ML estimates for possibly hypothetical materials (not first-principles results):

Compound & Space group & Functional & Static dielectric constant κ \\
\hline
cubic Lu$_{3}$InAs$_{4}$ & P$\bar{4}$3m, No. 215 & ML-DFT (r2SCAN) & 14.0 \\
monoclinic Pb$_{2}$ZrTiO$_{6}$ & Cc, No. 9 & ML-hybrid DFT (HSE06) & 91 \\
monoclinic KAsO$_{2}$ & C2, No. 5 & ML-DFT (r2SCAN) & 6.46 \\
cubic Ca$_{3}$MgO$_{4}$ & F$\bar{4}$3m, No. 216 & ML-r²SCAN+rVV10 & 7.6 \\
CaMnGe2O6 & C2/c & ML-r²SCAN+U, with HSE06's ε∞ & 10.0 \\
orthorhombic CdCoBr$_{4}$ & C222$_{1}$, No. 20 & ML-r²SCAN+U+rVV10 and HSE06 & 5.93 \\
monoclinic NiVO(AsO$_{4}$) & C2/c, No. 15 & ML-r²SCAN+U, with HSE06's ε∞ & 12.4 \\
rhombohedral RaGeO$_{3}$ & R$\bar{3}$m, No. 166 & ML-PBEsol+U & 21.9 \\
monoclinic Zr$_{2}$O(PO$_{4}$)$_{2}$ & C2/m, No. 12 & ML-DFT (r2SCAN) & 9.6 \\
PbBrI & Pnma & ML-r²SCAN and r²SCAN+rVV10 & 43.4 \\
monoclinic LiMo$_{2}$(AsO$_{4}$)$_{3}$ & C2, No. 5 & ML-r²SCAN+U and HSE06 & 10.2 \\
Tl2HfO3 & P1 & ML-DFT (r2SCAN) & 21.0 \\
triclinic Ba$_{4}$La$_{4}$BeI$_{2}$O$_{16}$ & P1, No. 1 & ML-DFT (r2SCAN) & 23.0 \\
orthorhombic Ca$_{7}$Si$_{8}$Tc$_{7}$O$_{37}$ & Pbam, No. 55 & ML-DFT (r2SCAN) & 12.1 \\
orthorhombic GdYScSbO$_{7}$ & Imma, No. 74 & ML-DFT (r2SCAN) & 24.4 \\
orthorhombic MgHg$_{2}$Te$_{3}$ & Imm2, No. 44 & ML-r²SCAN and r²SCAN+rVV10 & 15.4 \\
monoclinic Ba$_{2}$CrTaS$_{6}$ & Cm, No. 8 & ML-r²SCAN and HSE06 & 32.5 \\
Na2Ti12S25 & P1 & ML-hybrid DFT (HSE06) & 39.2 \\
LiMnSb & P4/nmm & ML-DFT (r2SCAN) & 14.0 \\
Cs2Mo2O7 & P-1 & ML-DFT (r2SCAN) & 7.5 \\
monoclinic La$_{5}$As$_{2}$O$_{10}$Br & P2/m, No. 10 & ML-r²SCAN and HSE06 & 20.7 \\
Sc6SeO12 & R-3 & ML-DFT (r2SCAN) & 19.4 \\
YbF3 & Pm-3m & ML-DFT (r2SCAN) & 7.7 \\
NaFeGeS4 & I-4 & ML-DFT (r2SCAN) & 9.0 \\
monoclinic Ba$_{6}$SeS$_{5}$ & C2/m, No. 12 & ML-r²SCAN and r²SCAN+rVV10 & 12.9 \\
tetragonal SrCuPTe$_{4}$ & I$\bar{4}$, No. 82 & ML-r²SCAN and r²SCAN+rVV10 & 17.4 \\
hexagonal CsLiO$_{2}$ & P6$_{3}$/mmc, No. 194 & ML-r²SCANh & 8.9 \\
Sr₂CoTaO₆ & C2/m & ML-r²SCAN+U & 22.6 \\
MnCo3Te4 & Cm & ML-r²SCAN+U and HSE06 & 10.5 \\
Ca6Mg9In5N15 & P21/c & ML-DFT (r2SCAN) & 20.3 \\
tetragonal Ba$_{2}$HfZrN$_{4}$ & P4mm, No. 99 & ML-DFT (r2SCAN) & 28.2 \\
monoclinic Cu$_{2}$(OH)$_{3}$Cl & C2/m, No. 12 & ML-r²SCANh & 6.7 \\